Task: estimate the ML model of a dielectric-dependent hybrid+SOC result for PbTiO3/BiSc0.25Lu0.75O3 on LaGaO3(001) (remark: this method failed a lab check).
Answer: electron barrier from the first layer into the second 1.24 eV

Q: What does an ML model of a dielectric-dependent hybrid+SOC give for the junction between LaScO3 and KNbxSb1−xO3 (x = 0.75), strained to KTaO3 (001) (remark: this method failed a lab check)?
A: The electron barrier from the first layer into the second is -3.21 eV.

Q: What does an ML model of a dielectric-dependent hybrid+SOC give for β-Al0.75Ga1.25O3/β-Al1.25Ga0.75O3 on β-Ga2O3(010) (remark: this method failed a lab check)?
A: The electron barrier from the first layer into the second is 0.51 eV.

Q: What does an ML model of a dielectric-dependent hybrid+SOC give for the junction between SrSnO3 and AgTaO3, strained to AgNbO3 (001) (remark: this method failed a lab check)?
A: The electron barrier from the first layer into the second is -0.16 eV.

Q: What does an ML model of a dielectric-dependent hybrid+SOC give for the junction between KNbO3 and SrZrxTi1−xO3 (x = 0.25), strained to YScO3 (001) (remark: this method failed a lab check)?
A: The electron barrier from the first layer into the second is 0.71 eV.

Q: What does an ML model of a dielectric-dependent hybrid+SOC give for the junction between NaSbO3 and KTaO3, strained to SrHf0.25Ti0.75O3 (001) (remark: this method failed a lab check)?
A: The electron barrier from the first layer into the second is 1.28 eV.

Task: estimate the ML model of a dielectric-dependent hybrid+SOC result for the junction between SrxPb1−xTiO3 (x = 0.5) and NaSbO3, strained to AgTaO3 (001) (remark: this method failed a lab check).
Answer: electron barrier from the first layer into the second -1.30 eV

Task: estimate the ML model of a dielectric-dependent hybrid+SOC result for the junction between KTaxSb1−xO3 (x = 0.25) and BiGaO3, strained to LaGa0.5Sc0.5O3 (001) (remark: this method failed a lab check).
Answer: electron barrier from the first layer into the second 1.53 eV

Q: What does an ML model of a dielectric-dependent hybrid+SOC give for the junction between BaxSr1−xTiO3 (x = 0.5) and KxAg1−xTaO3 (x = 0.5), strained to NaTaO3 (001) (remark: this method failed a lab check)?
A: The electron barrier from the first layer into the second is 0.13 eV.

Q: What does an ML model of a dielectric-dependent hybrid+SOC give for the junction between CaSnO3 and SrSnO3, strained to CaHf0.75Ge0.25O3 (001) (remark: this method failed a lab check)?
A: The electron barrier from the first layer into the second is -0.39 eV.

Q: What does an ML model of a dielectric-dependent hybrid+SOC give for the junction between BiScO3 and BiAlxLu1−xO3 (x = 0.5), strained to GdScO3 (001) (remark: this method failed a lab check)?
A: The electron barrier from the first layer into the second is -0.28 eV.

Task: estimate the ML model of a dielectric-dependent hybrid+SOC result for NaTaO3/SrSnO3 on KTaO3(001) (remark: this method failed a lab check).
Answer: electron barrier from the first layer into the second -0.05 eV